| Crystal | Space group | System | Functional | Remark | Result |
|---|---|---|---|---|---|
| Ba0.5Sr0.5Sn0.25Ge0.75O3/K0.5Na0.5Ta0.25Nb0.75O3 on CaZr0.75Ti0.25O3(001) | - | - | an ML model of a dielectric-dependent hybrid+SOC | this method failed a lab check | hole barrier from the first layer into the second 0.11 eV |
| Sr₆In₃CuHg₈Bi₃ | #1 | - | ML-DFT (r2SCAN) | - | resistivity at 300 K 90 μΩ cm |
| shandite Co₃InSnS₂ | - | N(S) defect | ML-r2SCAN with HSE06 band edges | further charges may be stable | transition level above valence band (+1/0) 0.25 eV |
| TaC on Ga2AsP(001) | - | - | ML-DFT (r2SCAN) | - | interface energy 1.13 J/m² |
| WSe₂(TeSe₃) | #14 | - | ML-r2SCAN+rVV10 | - | shear modulus 12.5 GPa |
| amorphous Sb7Se39La54 | - | - | ML-r2SCAN+rVV10 | a learned potential made the glass | formation energy -1.68 eV/atom |
| amorphous Hf₀.₆P₀.₄O₂.₂/GaN heterojunction | - | - | ML-r2SCAN with hybrid band edges | a learned potential made the glass; this method failed a lab check | electron barrier 3.08 eV |
| crystalline Mo3ZrN4 on amorphous ZrO2 with 7 O/nm² between them | - | - | ML-DFT (r2SCAN) | a learned potential made the glass | unrelaxed work of separation 3.85 J/m² |
| FeZn₁₃/Ge(111) | - | - | ML-r2SCAN with HSE06 band edges | this method failed a lab check | electron barrier 0.63 eV |
| Re(0001) on Al-ended Ti2AlN(0001) (211 MAX structure) | - | - | ML-r2SCAN+rVV10 | this method failed a lab check | work of separation 4.34 J/m² |
| Sr₂Ge₃ | #63 | - | ML-revTPSS | - | formation energy -0.55 eV per atom |
| Cs₂RbInAs₂ | #72 | (010) facet | ML-r2SCAN+rVV10 | - | ionization potential 1.83 eV |